Machine-learning estimates, not calculations

When Y_Hf-Ni_i in monoclinic HfO2 is calculated with surrogate DFT-HSE06 (remark: shallow levels aren't counted), the transition level below conduction band (+2/+1) is 4.38 eV. When Sb_Hf-C_i in tetragonal HfSiO4 (No. 141) is calculated with estimated DFT-HSE06 (remark: shallow levels aren't counted), the transition level above valence band (-2/-3) is 5.35 eV.